non-crystalline Si-Y-Nb-O-N (cation ratio Si:Y:Nb = 57:32:11, N/(N+O) = 0.25) by ML-hybrid DFT (HSE06) (remark: a learned potential made the glass) -> estimated electronic band gap taking tail states into account 3.69 eV